SrTiF6 [R-3m] by ML-r2SCAN -> mean electron effective mass 10.6 m_e
CsSrVS4 [P21/m] by ML-r²SCAN+rVV10 -> mean electron effective mass 2.18 m_e
NaTlVSn2Cl6F3 [R3] by ML-r2SCAN -> mean electron effective mass 20.0 m_e
Mg3Rh2H12 [P-3] by ML-r2SCAN -> mean electron effective mass 0.77 m_e
Cs2LiAsS4 [Fddd] by ML-r²SCAN+rVV10 -> mean electron effective mass 1.16 m_e
Rb3Lu(AsO4)2 [P-3m1] by ML-r2SCAN -> mean electron effective mass 0.45 m_e
LuTeCl [P63mc] by ML-r²SCAN+rVV10 -> mean electron effective mass 0.71 m_e
NpCl3Sr [C2/m] by ML-r²SCAN+rVV10 -> mean electron effective mass 3.4 m_e